Surrogate-model predictions

According to ML-estimated r2SCAN+rVV10, ScB12(110) [Fm-3m] covered by TmAu(110) [Pm-3m] has a W_sep of 3.26 J m-2.

At the ML-estimated r2SCAN+rVV10 level, F-43m ZnS(111)A on R-3m Sb2Te3(0001) shows a W_sep of 0.26 J m-2.

According to ML-estimated r2SCAN+rVV10, Ni(001) on Sr-ended SrZrO3(010) (orthorhombic perovskite structure) (remark: this method failed a lab check: a work of adhesion's change between two substrates) has a W_sep of 1.45 J m-2.

At the ML-estimated r2SCAN+rVV10 level, InSb(110) [F-43m] covered by YB12(110) [Fm-3m] (remark: this method failed a lab check: work of separation) shows a W_sep of 1.4 J m-2.

At the ML-estimated r2SCAN+rVV10 level, Ta3B2(100) [P4/mbm] covered by PtSe2(0001) [P-3m1] shows a W_sep of 1.95 J m-2.

At the ML-estimated r2SCAN+rVV10 level, Pm-3m LaMg(111) on Pm-3m BaMoO3(111) shows a W_sep of 3.08 J m-2.

According to ML-estimated r2SCAN+rVV10, Pm-3m PdCu3(100) on P21/c Sr2B2O5(001) (remark: this method failed a lab check: work of separation) has a W_sep of 0.94 J m-2.

According to ML-estimated r2SCAN+rVV10, Pm-3m YAg(100) on C2/c Li3TaO4(001) (remark: this method failed a lab check: work of separation) has a W_sep of 1.36 J m-2.

According to ML-estimated r2SCAN+rVV10, Cu(110) [Fm-3m] covered by HoHg(110) [Pm-3m] has a W_sep of 2.94 J m-2.

According to ML-estimated r2SCAN+rVV10, ZnCl2(010) [Pna21] covered by ScNiBi(110) [F-43m] has a W_sep of 1.2 J m-2.

According to ML-estimated r2SCAN+rVV10, BaO(100) [Fm-3m] covered by V(100) [Im-3m] (remark: this method failed a lab check: work of separation) has a W_sep of 1.11 J m-2.

At the ML-estimated r2SCAN+rVV10 level, Fm-3m Co2FeAl(110) on Pnnm OsP2(101) (remark: this method failed a lab check: work of separation) shows a W_sep of 3.34 J m-2.

At the ML-estimated r2SCAN+rVV10 level, Ga2O3(10-11) [R-3c] covered by Mo3Al2C(100) [P4132] (remark: this method failed a lab check: work of separation) shows a W_sep of 2.53 J m-2.

According to ML-estimated r2SCAN+rVV10, MoO2(101) [P42/mnm] covered by HfIr3(111) [Pm-3m] has a W_sep of 3.39 J m-2.

At the ML-estimated r2SCAN+rVV10 level, Cd2GeAs4(100) [Pnma] covered by Ge2Sb2Te5(0001) [P-3m1] shows a W_sep of 0.4 J m-2.

According to ML-estimated r2SCAN+rVV10, LaInO3(100) (orthorhombic perovskite structure) covered by Cr(110) (remark: this method failed a lab check: a work of adhesion's change between two substrates) has a W_sep of 2.83 J m-2.

At the ML-estimated r2SCAN+rVV10 level, Sr3P2O8(0001) [R-3m] covered by Co(0001) [P63/mmc] (remark: this method failed a lab check: work of separation) shows a W_sep of 0.52 J m-2.

At the ML-estimated r2SCAN+rVV10 level, P4/mbm Ta3B2(110) on I41/a SrAu2O4(110) (remark: this method failed a lab check: work of separation) shows a W_sep of 5.75 J m-2.

At the ML-estimated r2SCAN+rVV10 level, TiIr3(110) [Pm-3m] covered by TiSi2(021) [Cmcm] shows a W_sep of 5.4 J m-2.

According to ML-estimated r2SCAN+rVV10, Ar(110) [Fm-3m] covered by SrHg(100) [Pm-3m] (remark: this method failed a lab check: work of separation) has a W_sep of 0.12 J m-2.

According to ML-estimated r2SCAN+rVV10, NbN(100) [Fm-3m] covered by CoSn2(110) [I4/mcm] has a W_sep of 1.27 J m-2.

According to ML-estimated r2SCAN+rVV10, Ni2Si(101) [Pnma] covered by W(110) [Im-3m] has a W_sep of 4.85 J m-2.

According to ML-estimated r2SCAN+rVV10, R-3m PdCoO2(01-12) on P21/m HfS3(001) (remark: this method failed a lab check: work of separation) has a W_sep of 0.54 J m-2.

At the ML-estimated r2SCAN+rVV10 level, Li3Sb(111) [Fm-3m] covered by Na2Se(111) [Fm-3m] shows a W_sep of 0.68 J m-2.